Values estimated by a neural network for known or invented materials.

ML-r²SCAN+rVV10 shifted to the HSE06 gap predicts that orthorhombic Ba<sub>3</sub>SrTe<sub>4</sub> in Cmmm has an α at 589 nm (direct transitions only) of 0 per μm.
ML-r²SCAN + spin-orbit coupling gives orthorhombic C<sub>8</sub>H<sub>9</sub>N<sub>5</sub>O<sub>2</sub>S in Pcca a valence-band spin-splitting constant of 0.000 eV Å.